Be3Ac4O9 in Aem2, (100) slab
functional: ML-r2SCAN meta-GGA
ionization energy: 4.51 eV

Sr2OBr2 in Ibam, (010) slab
functional: ML-r2SCAN meta-GGA
ionization energy: 5.42 eV

Ga7Se10 in R32, (10-14) slab
functional: ML-r2SCAN+rVV10
ionization energy: 5.74 eV

Al3CuO5 in Pmn2_1, (011) slab
functional: ML-r2SCAN meta-GGA
ionization energy: 4.97 eV